Rough figures, taken from calculations and perturbed at random

BN, Zr on the B site paired with a B vacancy, q = -2, zinc-blende | approximate r2SCAN | rate-limiting migration barrier (in all three dimensions): 4.96 eV
monoclinic HfO2, F interstitial and Sn at a site normally held by Hf side by side | approximate HSE06 (remark: Sn_Hf–F_i can rearrange into a lower defect; the host may rearrange around F_i(0); F_i can rearrange into a lower defect) | E_B (neutral): -0.17 eV
4H-SiC [P63mc], As on Si's site next to As on Si's site | approximate HSE06 (remark: a level of As_Si–As_Si(0) may be missing) | position of the +2/0 level above the VBM: 3.22 eV
monoclinic ZrO2 [P21/c], vacancy left by a missing O atom paired with a vacancy on the Zr sublattice at nearest-neighbour distance | approximate HSE06 (remark: the host may rearrange around v_O–v_Zr(0)) | 0/-2 ionization level above the VBM: 1.65 eV
A-type La2O3, N occupying one O site adjacent to Ge substituting for La | approximate HSE06 (remark: Ge_La–N_O(+5) may not be converged; N_O(+4) may not be converged) | binding energy (attraction positive) for Ge_La(+1) + N_O(+4) → Ge_La–N_O(+5): 0.33 eV
rhombohedral LaAlO3 [R-3c], Sr replacing a La atom beside a F atom occupying an O site | approximate HSE06 | neutral binding energy: 5.68 eV
wurtzite ZnO [P63mc], S_O substitution beside a Mg atom occupying a Zn site | approximate HSE06 | energy of the +2/0 transition below the conduction band bottom: 2.36 eV
2H-AlN, N at an interstitial site and Zr substituting for Al side by side | approximate HSE06 | transition level above valence band (0/-2): 4.1 eV
HfZrO4 [Pc], Al on Zr's site next to Sr on Hf's site, an ordered alloy | approximate HSE06 (remark: the host may rearrange around Al_Zr–Sr_Hf(-1)) | association energy for Al_Zr(-1) + Sr_Hf(0) → Al_Zr–Sr_Hf(-1): 1.45 eV
alpha-CaF2, fluorine vacancy next to a fluorine vacancy | approximate HSE06 | +1/0 level below the conduction band minimum: 1.54 eV
zinc-blende GaAs, gallium replacing an arsenic atom next to oxygen on the arsenic site | approximate HSE06 (remark: the host may rearrange around Ga_As–O_As(-3); at or just beyond a band edge in HSE06) | -1/-3 thermodynamic level (from VBM): 1.81 eV
c-Si, 1NN complex of Se occupying one Si site with Se on the Si sublattice | approximate HSE06 | binding energy at E_F = the conduction band's bottom: 1.56 eV
hafnon, HfSiO4, La_Hf-Y_Hf complex | approximate HSE06 | binding energy (positive if they attract) (La_Hf(-1) + Y_Hf(-1) → La_Hf–Y_Hf(-2)): -0.19 eV
alpha-quartz SiO2, V_O-H_i complex | approximate HSE06 (remark: v_O–H_i(+3) is lower with its parts further apart; v_O–H_i(+3) may not be converged) | E(+3/+1) − E_VBM: 1.4 eV
GeO2 [P42/mnm], interstitial calcium diffusion, rutile, charge +2 | approximate HSE06 | kinetic barrier to long-range diffusion (along [0 0 1]): 0.36 eV
wurtzite GaN [P63mc], F_i-H_i pair | approximate HSE06 (remark: F_i–H_i(+2) can rearrange into a lower defect; F_i–H_i can rearrange into a lower defect) | ε(+2/+1) − E_V: 0.23 eV